Values estimated by a neural network for known or invented materials (not calculations).

- Sn2SBr2 [R-3m]: ML-DFT-HSE06 estimated least direct gap with spin-orbit coupling 1.3 eV